Rough figures, taken from calculations and perturbed at random.

Checked the approximate r2SCAN+rVV10 with HSE06 band edges conduction-band offset (WSi2N4 minus HfNCl) for WSi2N4/HfNCl bilayer and got about 1.51 eV.
Checked the approximate DFT (r2SCAN) migration energy barrier E_m parallel to the (0 0 1) plane for Ca migration by the vacancy mechanism in Al2O3 (R-3c, corundum, on Al's site, paired with a vacancy of Al, charge -4) (remark: 2 of the search's elastic bands or relaxations gave no result, which could hide a lower path; The guest and the vacancy have formal charges of one sign, so they may repel, and be kept together only by the definition) and got about 2.32 eV.
Checked the approximate hybrid DFT (HSE06) interface segregation energy E_seg with respect to bulk Ge for Br_i at the Ge/Si(111) heterointerface (1.95×10¹⁴ per cm²) (remark: another sort of site lies lower) and got 0.0 eV.
For the V_O–Sc_Hf complex in ferroelectric orthorhombic hafnium dioxide, the metastable ε(-2/-3) − E_v expected from approximate hybrid DFT (HSE06) is about 5.85 eV.
For magnesium substituted for aluminum or gallium at the interface between Al0.25Ga0.75As and the GaAs(001) substrate (1.56×10¹⁴ per cm²), the approximate DFT (r2SCAN) ΔE vs. main interface site (Ga site, GaAs atomic layer 1) is about -0.02 eV.
Turning to Te in the Al matrix (T = 450 K), the approximate DFT (r2SCAN) ΔG_seg at grain boundaries amounts to -1.0 eV.
Within the approximate DFT (r2SCAN) approximation, the lowest energy found relative to the nearest-neighbour configuration for defects 4.87 Å apart in charge state 0 for the Sc_Hf–F_O complex in monoclinic hafnium dioxide takes the value 0.43 eV.
